hafnium silver antimonide Hf3Ag3Sb4 (I-43d); ML-hybrid DFT (HSE06); estimated bandgap: 0.51 eV
sodium cobalt fluoride NaCoF4 (I41/a); ML-G0W0 with spin-orbit coupling; estimated bandgap: 5.10 eV
Zr2N2Te (C2/c); ML-hybrid DFT (HSE06); estimated bandgap: 1.30 eV
sodium lithium arsenide Na2LiAs (Pnma); ML-G0W0 with spin-orbit coupling; estimated bandgap: 1.48 eV
rubidium cadmium thallium bromide RbCdTlBr3 (P21/m); ML-hybrid DFT (HSE06); estimated bandgap: 2.92 eV
V2SeMo2O14 (P-1); ML-hybrid DFT (HSE06); estimated bandgap: 2.80 eV
calcium silver arsenide CaAgAs (P-62m); ML-HSE06 with spin-orbit coupling; estimated bandgap: 0.00 eV
barium aluminum nickel arsenide Ba2AlNi9As9 (Cmmm); ML-hybrid DFT (HSE06); estimated bandgap: 0.00 eV
CdSiTe3 (C2221); ML-G0W0 with spin-orbit coupling; estimated bandgap: 1.99 eV
sodium magnesium aluminum fluoride Na2MgAlF7 (Imma); ML-DD-r2SCANH with spin-orbit coupling; estimated bandgap: 11.26 eV
Ta3C2S (R3m); ML-hybrid DFT (HSE06); estimated bandgap: 0.00 eV
CrV(As2O7)2 (F-43m); ML-hybrid DFT (HSE06); estimated bandgap: 2.76 eV
Ba4LuHO5 (P3112); ML-G0W0 with spin-orbit coupling; estimated bandgap: 4.75 eV
Cd5TeSO3 (P1); ML-hybrid DFT (HSE06); estimated bandgap: 0.80 eV
intermetallic BiIr3Cu7 (R-3c); ML-hybrid DFT (HSE06); estimated bandgap: 0.00 eV
La5AsTe5 (C2/m); ML-hybrid DFT (HSE06); estimated bandgap: 0.00 eV
In3CeU2Sb6 (C2/m); ML-hybrid DFT (HSE06); estimated bandgap: 0.00 eV
Rb2Ra4Sn7Sb2O24 (P-1); ML-hybrid DFT (HSE06); estimated bandgap: 3.50 eV
Li4CaN2 (I41/amd); ML-hybrid DFT (HSE06); estimated bandgap: 2.09 eV
Rb7Cd2AgSnPb5 (P-1); ML-GW (G0W0@r2SCAN); estimated bandgap: 1.05 eV
CdZnGe2As4 (I-4); ML-G0W0 with spin-orbit coupling; estimated bandgap: 0.58 eV
In2GeSe (I-42d); ML-HSEsol; estimated bandgap: 0.44 eV
nickel rhodium sulfide NiRhS4 (P21/c); ML-hybrid DFT (HSE06); estimated bandgap: 0.00 eV
rubidium lithium neptunium telluride RbLiNpTe3 (P21/m); ML-hybrid DFT (HSE06); estimated bandgap: 1.35 eV